ML-DFT (r2SCAN) gives Ta2Ti4O9 (space group P42/mnm) a visible transmittance T_vis at a film thickness of 10 nm of 52 %.